LiZnRhF6 (P42nm) was studied in ML-r2SCAN+rVV10, where its K<sub>0</sub> equals 91 GPa.
Be16O15(OH)2 (P-1) was studied in ML-r2SCAN+U+rVV10, where its G equals 111 GPa.